Neural-network predictions for materials that may not exist:

| crystal | symmetry | functional | remark | result |
|---|---|---|---|---|
| V₂Ga₅ contact to Si(100), with segregated Sr | - | ML-r2SCAN with HSE06 band edges | this method failed a lab check | E_c − E_F at the interface 0.31 eV |
| monoclinic GaSbS₄(110) surface | P2/m | ML-r2SCAN+rVV10 | - | VBM depth below vacuum 6.34 eV |
| ZrRh₃ contact to CdTe(001) | - | ML-r2SCAN | - | interface energy E_int 0.59 J m⁻² |
| rhombohedral K₂BaAu₂ | R-3m | ML-r2SCAN+rVV10 | - | shear modulus G 4.50 GPa |